# Predictions of a model fitted to DFT for known or invented materials

We ran ML-r2SCAN shifted to the HSE06 gap on Li3AgS2 (Ibam) and found that its Vd is 16.9.